{"compound": "In24IrSi23O72", "space_group": "No. 5", "method": "ML-r2SCAN", "effective hole mass [mₑ]": 19}
{"compound": "amorphous (ZrO2)0.455(Y2O3)0.188(HfO2)0.247(La2O3)0.11", "method": "ML-r2SCAN with HSE06's shift", "remark": "a learned potential made the glass; this method failed a lab check", "predicted Tauc gap [eV]": 5.3}